Estimates, from a fitted model

Columns: ML-estimated thermal conductivity κ [W/(m K)]; ML-estimated thermal expansion coefficient [ppm/K]
KAg2I3, 0.187 34
InN0.88Sb0.12, 17.0 4.7
HoCo2P2, 23.7 11
ZrIrTb, 8.4 9
magnesium germanium phosphide, 21.5 4.3
Bi1.99Ca0.01Se3, 1.21 15
CrAs2, 6.4 12
Cs7Dy2Cl13, 0.64 33
Mn2O, 9.9 16
Nd7Te2Pt2, 3.19 13
Nb5BiTe9, 1.28 12
Mg2Ge0.56Si0.44, 4.02 14
Mg2ZnBi2, 1.91 17
Ca2.958Ni0.0009Mn0.0021Fe0.099Al1.94Si3O12, 7.2 6.6
Gd1.8Eu0.2MoSe3O12, 1.49 14
La6MgGe5, 1.22 13